These calculated values have been blurred a little, so none is exact.

When the Pt/InGaAs₂ (001) interface (remark: this method failed a lab check: a barrier's change between two contacts on one III–V crystal; this method failed a lab check: a barrier's change between two nitrides or other such compounds on Si or Ge) is treated with approximate r2SCAN with HSE06 band edges, the E_c − E_F at the interface is 0.01 eV.
The approximate r2SCAN with HSE06 band edges value of the E_c − E_F at the interface for the YAg/6H-SiC (0001) interface (remark: this method failed its lab check) is 0.46 eV.
The approximate r2SCAN with HSE06 band edges data give the E_c − E_F at the interface for the TiCo₂Ga/ZnO (0001) interface (remark: this method failed its lab check) as -0.5 eV.
Applied to CoSi₂ (110) deposited on Bi₂SiO₅ (100) (remark: this method failed a lab check: a barrier's change between two metals on one substrate), approximate r2SCAN+rVV10 with HSE06 band edges gives the E_c − E_F at the interface as 1.44 eV.
Modelling the PtIn₂/GaSb (001) interface (remark: this method failed its lab check) with approximate r2SCAN with HSE06 band edges, one finds that the E_c − E_F at the interface is about 0.31 eV.
Next is the HfMo₂/3C-SiC (110) interface (remark: this method failed its lab check), where approximate r2SCAN with HSE06 band edges puts the E_c − E_F at the interface at about 0.58 eV.
Turning to the PtCoO₂/Si (001) interface (remark: this method failed its lab check), the approximate r2SCAN with HSE06 band edges E_c − E_F at the interface amounts to 0.68 eV.
The value we adopt for the approximate r2SCAN+rVV10 with HSE06 band edges E_c − E_F at the interface of Cu (100) deposited on CaGa₄O₇ (110) (remark: this method failed a lab check: a barrier's change between two metals on one substrate) is about 1.09 eV.
The approximate r2SCAN+rVV10 with HSE06 band edges data give the E_c − E_F at the interface for Sr (0001) deposited on CaUO₄ (01-12) (remark: this method failed a lab check: a barrier's change between two metals on one substrate) as 0.70 eV.
For a GaN channel with a Sc₀.₈Zn₀.₂O₁.₄ dielectric (remark: a learned potential made the glass; this method failed a lab check: barrier for electrons), the conduction band offset (Sc₀.₈Zn₀.₂O₁.₄ relative to GaN) at the approximate r2SCAN with hybrid band edges level of theory is 1.55 eV.
The E_c − E_F at the interface obtained with approximate r2SCAN+rVV10 with HSE06 band edges for Pd₃S (110) deposited on YScO₃ (100) (remark: this method failed a lab check: a barrier's change between two metals on one substrate) is about 3.49 eV.
